Estimated by a model fitted to DFT

P6₂22 NbGe₂ (101̄0) with a Cmcm SrSn (010) overlayer by ML-predicted r2SCAN+rVV10 → interfacial work of separation 1.64 J m-2
Pbcn Mo₂C (111) with a Pm3̄m NdHg (100) overlayer by ML-predicted r2SCAN+rVV10 → interfacial work of separation 3.31 J m-2
F-43m SiC(100) on F-43m TaRuSb(100) by ML-predicted r2SCAN+rVV10 → interfacial work of separation 4.45 J m-2
R3̄m ScAlCO (101̄1) with an I4̄2d AgGaS₂ (101) overlayer by ML-predicted r2SCAN+rVV10 → interfacial work of separation 1.62 J m-2